ML estimates for possibly hypothetical materials.

According to ML-r²SCAN with HSE06 band edges, a Pr monovacancy in IrPrH6 [R-3m, No. 166] (growth conditions most conducive to defect formation) (remark: further charges may be stable) has a defect formation energy at mid-gap of 5.00 eV.

According to ML-r²SCAN+rVV10, Zn(0001) in contact with Sb2O3(100) (valentinite structure) (remark: this method failed a lab check) has a work of separation W_sep of 0.30 J m⁻².